## (11-1) monoclinic TiBiKO<sub>4</sub> surface [P2<sub>1</sub>/c]
ML-r²SCAN+rVV10 results
surface energy: 0.61 J/m2

## FeCd8Zn15Ge8As32 [P1], (11-1) surface
ML-r²SCAN+rVV10 results
surface energy: 0.75 J/m2

## (001) tetragonal Bi<sub>2</sub>Sc<sub>3</sub>Te surface [I4/mmm]
ML-r2SCAN results
surface energy: 0.41 J/m2

## P5CO4 [C2/c], (111) surface
ML-r2SCAN results
surface energy: 0.15 J/m2

## Ca3H5Cl [Cmcm], (010) surface
ML-r2SCAN results
surface energy: 0.42 J/m2

## (130) orthorhombic TaCo<sub>2</sub>Te<sub>2</sub> surface [Pnma]
ML-r2SCAN results
surface energy: 0.16 J/m2

## (001) tetragonal Ca<sub>4</sub>Sb<sub>2</sub>O surface [I4/mmm]
ML-r²SCAN+rVV10 results
surface energy: 0.59 J/m2

## (331) cubic AlBeCu<sub>6</sub> surface [Fm-3m]
ML-r2SCAN results
surface energy: 1.74 J/m2

## K2Sn2S3 [I213], (110) surface
ML-r2SCAN results
surface energy: 0.25 J/m2

## (001) monoclinic Au<sub>4</sub>BaGe<sub>2</sub> surface [C2/m]
ML-r2SCAN results
surface energy: 0.60 J/m2

## (010) triclinic Rb<sub>3</sub>As<sub>4</sub>OBr<sub>2</sub>Cl<sub>4</sub>F<sub>7</sub> surface [P1]
ML-r2SCAN results
surface energy: 0.08 J/m2

## (001) monoclinic CrNaP<sub>2</sub>O<sub>7</sub> surface [P2<sub>1</sub>]
ML-r²SCAN+U results
surface energy: 1.00 J/m2

## (100) cubic InFeAl<sub>2</sub> surface [Fm-3m]
ML-r2SCAN results
surface energy: 0.74 J/m2

## (10-12) trigonal Hf<sub>4</sub>GeAs<sub>3</sub> surface [P-3m1]
ML-r²SCAN+rVV10 results
surface energy: 1.59 J/m2

## Cu4SeS3 [Pmn21], (010) surface
ML-PBEsol results
surface energy: 0.46 J/m2

## (01-1) triclinic SnCd<sub>15</sub>Zn<sub>8</sub>Se<sub>8</sub>S<sub>16</sub> surface [P1]
ML-r²SCAN+rVV10 results
surface energy: 0.51 J/m2